Surrogate-model predictions

diamond cubic Si (Fd-3m), Ag on Si's site next to interstitial Cr
functional: ML-estimated DFT-HSE06
remark: shallow levels aren't counted
trap level Et − Ev (0/-): 0.89 eV

c-In2O3, pair made of a F interstitial defect and a Co interstitial defect
functional: ML-DFT-HSE06
remark: shallow levels aren't counted
trap level Et − Ev (+/0): 2.31 eV

alpha-Al2O3 (R-3c), Hf on Al's site next to interstitial Ni
functional: surrogate DFT-HSE06
remark: shallow levels aren't counted
trap level Et − Ev (+/0): 6.36 eV

zinc-blende ZnS, pair made of a H interstitial defect and a F interstitial defect
functional: ML-estimated DFT-HSE06
remark: shallow levels aren't counted
trap level Et − Ev (0/2-): 2.9 eV

monoclinic ZrO2, pair made of a Ni interstitial defect and an As-for-Zr substitution
functional: ML-DFT-HSE06
remark: shallow levels aren't counted
trap level Et − Ev (+/0): 2.99 eV

HfZrO4 (Pc, #7), pair made of a Co interstitial defect and a Ga-for-Zr substitution, an ordered alloy
functional: surrogate DFT-HSE06
remark: shallow levels aren't counted
trap level Et − Ev (-/2-): 4.93 eV

rhombohedral LaAlO3 (R-3c, #167), pair made of a Cl interstitial defect and a F-for-O substitution
functional: ML-predicted DFT-HSE06
remark: shallow levels aren't counted
trap level Et − Ev (+/0): 2.87 eV

HfSiO4 (I41/amd, #141), pair made of a Zr-for-Si substitution and an Ag-for-Si substitution
functional: surrogate DFT-HSE06
remark: shallow levels aren't counted
trap level Et − Ev (2+/+): 0.11 eV

zinc-blende SiGe (F-43m, #216), pair made of a Ge-on-Si antisite defect and an As-for-Ge substitution, an ordered alloy
functional: estimated DFT-HSE06
remark: shallow levels aren't counted
trap level Et − Ev (0/-): 1.1 eV

alpha-quartz GeO2 (P3121), Mo on Ge's site next to Y on Ge's site
functional: ML-DFT-HSE06
remark: shallow levels aren't counted
trap level Et − Ev (0/-): 3.96 eV

wurtzite AlN, pair made of a W-for-Al substitution and a Br-for-N substitution
functional: surrogate DFT-HSE06
remark: shallow levels aren't counted
trap level Et − Ev (4+/3+): 1.66 eV

BN (F-43m, #216), pair made of a vanadium interstitial defect and a Li interstitial defect
functional: estimated DFT-HSE06
remark: shallow levels aren't counted
trap level Et − Ev (3+/2+): 2.13 eV

diamond-cubic Ge, pair made of a Fe interstitial defect and substitutional Te
functional: estimated DFT-HSE06
remark: shallow levels aren't counted
trap level Et − Ev (2+/+): 0.64 eV

2H-MoS2 (P63/mmc, #194), pair made of a Li interstitial defect and a vacant Mo site
functional: ML-DFT-HSE06
remark: shallow levels aren't counted
trap level Et − Ev (0/-): 0.3 eV

C (Fd-3m, #227), pair made of a Be interstitial defect and substitutional N
functional: estimated DFT-HSE06
remark: shallow levels aren't counted
trap level Et − Ev (0/-): 4.73 eV

zircon (ZrSiO4), pair made of a Ti-for-Zr substitution and an Al-for-Si substitution
functional: estimated DFT-HSE06
remark: shallow levels aren't counted
trap level Et − Ev (2-/3-): 6.44 eV

3C-SiC (F-43m), Sc on C's site next to a vacancy of C
functional: estimated DFT-HSE06
remark: shallow levels aren't counted
trap level Et − Ev (3+/2+): 0.29 eV

monoclinic HfO2 (P21/c), Zr on Hf's site next to interstitial Cr
functional: ML-predicted DFT-HSE06
remark: shallow levels aren't counted
trap level Et − Ev (2+/+): 2.78 eV

beta-Si3N4, pair made of a Sb-for-Si substitution and a Mg-for-Si substitution
functional: estimated DFT-HSE06
remark: shallow levels aren't counted
trap level Et − Ev (+/0): 0.28 eV

A-type La2O3, pair made of a C interstitial defect and a Be-for-La substitution
functional: estimated DFT-HSE06
remark: shallow levels aren't counted
trap level Et − Ev (-/3-): 3.94 eV

3C-GaP, pair made of a Na interstitial defect and a vacant P site
functional: ML-DFT-HSE06
remark: shallow levels aren't counted
trap level Et − Ev (0/2-): 1.62 eV

InGaZnO4 (P2/m, #10), pair made of a W-for-Ga substitution and a Be-for-Zn substitution, an ordered alloy
functional: ML-estimated DFT-HSE06
remark: shallow levels aren't counted
trap level Et − Ev (3+/2+): 2.06 eV